Compound & Space group & Functional & R(650 nm) [%] \\
\hline
orthorhombic AgZn$_{2}$Zr & Pmmm, orthorhombic & ML-DFT-r2SCAN & 54.4 \\
Ni2IrPd2Pt2Rh & Cmmm & ML-DFT-r2SCAN & 76.4 \\
monoclinic Ca$_{3}$Rh$_{2}$B & C2/c, monoclinic & ML-DFT-r2SCAN & 48.7 \\
trigonal Al$_{3}$PtMg$_{2}$ & P$\bar{3}$m1, trigonal & ML-DFT-r2SCAN & 63.2 \\
orthorhombic HfVMn & Imma, orthorhombic & ML-DFT-r2SCAN & 59.6 \\
tetragonal Zr$_{2}$Au$_{4}$GaAl$_{3}$ & P$\bar{4}$m2, tetragonal & ML-DFT-r2SCAN & 50.1 \\
Hf2Se3 & P21/m & ML-DFT-r2SCAN & 28.9 \\
monoclinic GeIrSe$_{4}$ & C2/m, monoclinic & ML-r²SCAN+rVV10 & 32.8 \\
orthorhombic Ba$_{3}$Ni$_{2}$Sn$_{7}$ & Cmmm, orthorhombic & ML-DFT-r2SCAN & 55.4 \\
tetragonal La$_{2}$Rh$_{3}$PtSn$_{4}$ & P$\bar{4}$m2, tetragonal & ML-DFT-r2SCAN & 50.0 \\
rhombohedral MgAg$_{12}$Zn$_{6}$ & R$\bar{3}$, rhombohedral & ML-DFT-r2SCAN & 86.6 \\
YAg4Zn9 & I4/mcm & ML-DFT-r2SCAN & 68.1 \\
tetragonal Sc$_{2}$Co$_{19}$Ge$_{2}$Pd$_{4}$ & P4/mmm, tetragonal & ML-DFT-r2SCAN & 63.0 \\
monoclinic Y$_{3}$PCu$_{2}$ & C2/m, monoclinic & ML-DFT-r2SCAN & 46.9 \\
Ta2TiGaB8 & C222 & ML-DFT-r2SCAN & 53.8 \\
BaPdAgGe2 & I-4m2 & ML-DFT-r2SCAN & 48.7 \\
orthorhombic GaMg & Pnma, orthorhombic & ML-DFT-r2SCAN & 68.0 \\
monoclinic La$_{4}$Pt$_{3}$Cu & Pm, monoclinic & ML-DFT-r2SCAN & 48.9 \\
orthorhombic Ba$_{5}$Mn$_{3}$Fe$_{2}$Ge$_{5}$ & Imm2, orthorhombic & ML-DFT-r2SCAN & 43.0 \\
Y3Rh2IrAl3 & P-62m & ML-DFT-r2SCAN & 53.5 \\
trigonal Nb$_{3}$IrIn$_{2}$ & P$\bar{3}$m1, trigonal & ML-DFT-r2SCAN & 56.6 \\
rhombohedral La$_{3}$Ba$_{2}$S & R$\bar{3}$m, rhombohedral & ML-DFT-r2SCAN & 60.2 \\
hexagonal Ca$_{6}$Cu$_{3}$Sb$_{2}$P$_{4}$Pd$_{3}$ & P6$_{3}$/mmc, hexagonal & ML-DFT-r2SCAN & 38.5 \\
trigonal Zn$_{10}$Ga$_{5}$Pd$_{6}$Pt$_{9}$ & P$\bar{3}$m1, trigonal & ML-DFT-r2SCAN & 64.0 \\
tetragonal Sc$_{5}$Ni$_{4}$Rh & P4/mmm, tetragonal & ML-DFT-r2SCAN & 45.7 \\
hexagonal Nd$_{2}$TiInFeAg & P$\bar{6}$2m, hexagonal & ML-DFT-r2SCAN & 54.0 \\
ZrTiNb5In4Ag3 & Pmmm & ML-DFT-r2SCAN & 55.7 \\
Mn2RhSi & I-4m2 & ML-DFT-r2SCAN & 53.4 \\
hexagonal YRh$_{3}$Au$_{2}$ & P6/mmm, hexagonal & ML-DFT-r2SCAN & 65.9 \\
tetragonal TiTaPd$_{4}$ & P4/mmm, tetragonal & ML-DFT-r2SCAN & 45.7 \\
orthorhombic Y$_{2}$ScRu$_{2}$ & Pmmm, orthorhombic & ML-DFT-r2SCAN & 55.2 \\
hexagonal Sr$_{18}$In$_{11}$Ru$_{3}$Rh & P6$_{3}$/mmc, hexagonal & ML-DFT-r2SCAN & 53.9 \\